{"formula": "Re(0001)/corundum-structured In2O3(0001) interface", "xc": "ML-r2SCAN+rVV10 with HSE06 band edges", "n-SBH [eV]": -0.37}
{"formula": "Pt(111)/MgO(001) interface", "xc": "ML-r2SCAN+rVV10 with HSE06 band edges", "n-SBH [eV]": 4.45}
{"formula": "W(110)/Y2O3(110) interface", "xc": "ML-r2SCAN+rVV10 with HSE06 band edges", "n-SBH [eV]": 1.78}
{"formula": "Mo(110) on CaTiO3(100) (orthorhombic perovskite structure)", "xc": "ML-r2SCAN+rVV10 with HSE06 band edges", "n-SBH [eV]": 0.05}
{"formula": "Sb(0001)/baddeleyite-structured ZrO2(111) interface", "xc": "ML-r2SCAN+rVV10 with HSE06 band edges", "n-SBH [eV]": 1.63}
{"formula": "Bi(0001)/MgGa2O4(001) interface", "xc": "ML-r2SCAN+rVV10 with HSE06 band edges", "n-SBH [eV]": 1.64}
{"formula": "Cu(001)/BaF2(110) interface", "xc": "ML-r2SCAN+rVV10 with HSE06 band edges", "n-SBH [eV]": 3.67}
{"formula": "Cr(110)/Li-terminated LiAlO2(101) interface", "xc": "ML-r2SCAN+rVV10 with HSE06 band edges", "n-SBH [eV]": 1.86}
{"formula": "La(111)/SrHfO3(001) interface", "xc": "ML-r2SCAN+rVV10 with HSE06 band edges", "n-SBH [eV]": 0.96}
{"formula": "Re(0001)/BeO(10−10) interface", "xc": "ML-r2SCAN+rVV10 with HSE06 band edges", "n-SBH [eV]": 5.35}
{"formula": "RuAl(110)/NaF(110) interface", "xc": "ML-r2SCAN+rVV10 with HSE06 band edges", "n-SBH [eV]": 3.03}
{"formula": "Cu3Au(111)/Li3PO4(010) interface", "xc": "ML-r2SCAN+rVV10 with HSE06 band edges", "n-SBH [eV]": 4.56}
{"formula": "In(101)/NaTaO3(120) interface", "xc": "ML-r2SCAN+rVV10 with HSE06 band edges", "n-SBH [eV]": -0.13}
{"formula": "Li(110)/K-terminated KMgF3(001) interface", "xc": "ML-r2SCAN+rVV10 with HSE06 band edges", "n-SBH [eV]": 2.27}
{"formula": "Co(0001)/BaO-terminated BaSnO3(001) interface", "xc": "ML-r2SCAN+rVV10 with HSE06 band edges", "n-SBH [eV]": -0.41}
{"formula": "Al3Sc(111)/Al2SiO5(001) interface", "xc": "ML-r2SCAN+rVV10 with HSE06 band edges", "n-SBH [eV]": 3.00}